Values estimated by a neural network for real and hypothetical materials:

ML-DFT (r2SCAN) run on V4Ge2HN (space group P-3m1, #164), (10-10) face finished: adsorption energy of S by r2SCAN = -1.88 eV